Surrogate-model predictions

crystal	method	remark	work of separation [J/m²]
P63mc PbI2(0001) on P63/mmc Al5C3N(0001)	estimated r²SCAN+rVV10	-	0.27
BiTi8O7 (010) (Cmmm) covered by HfTe3 (001) (P2_1/m)	estimated r²SCAN+rVV10	-	1.32
Ga (010) bonded to Mg-terminated cubic perovskite-type KMgF3 (001)	estimated r²SCAN+rVV10	this method failed a lab check: a work of adhesion's change between two substrates	0.3
BaSiF6 (10-10) (R-3m) covered by Pt (100) (Fm-3m)	estimated r²SCAN+rVV10	this method failed a lab check: work of separation	0.3
Pm-3m Ca3SnO(100) on P21/c La2SiO5(10-1)	estimated r²SCAN+rVV10	-	0.83
CaCN2 (01-12) (R-3m) covered by Hf3AlN (010) (Cmcm)	estimated r²SCAN+rVV10	this method failed a lab check: work of separation	1.29
Tc (0001) (P6_3/mmc) covered by ZrTe5 (010) (Cmcm)	estimated r²SCAN+rVV10	-	1.47
Pm-3m LuMg(100) on I4/mcm CuAl2(211)	estimated r²SCAN+rVV10	-	3
YB2 (10-11) (P6/mmm) covered by W (100) (Im-3m)	estimated r²SCAN+rVV10	-	4.08
Im-3m Na(100) on P-31m CdAs2O6(10-10)	estimated r²SCAN+rVV10	this method failed a lab check: work of separation	1.92
Si2N2O (100) (Cmc2_1) covered by ZnSnF6 (01-12) (R-3)	estimated r²SCAN+rVV10	-	2.53
HfO2 (111) (P2_1/c) covered by CdS (11-20) (P6_3mc)	estimated r²SCAN+rVV10	-	0.59
BaMg2Bi2 (0001) (P-3m1) covered by Ti2AlN (0001) (P6_3/mmc)	estimated r²SCAN+rVV10	this method failed a lab check: work of separation	2.21
Zr (10-11) (P6_3/mmc) covered by Y3Ge5 (011) (Fdd2)	estimated r²SCAN+rVV10	-	3.12
PdCu3 (100) (Pm-3m) covered by Ti5Te4 (110) (I4/m)	estimated r²SCAN+rVV10	-	1.75
MoP2 (021) (Cmc2_1) covered by TaB2 (10-11) (P6/mmm)	estimated r²SCAN+rVV10	-	2.11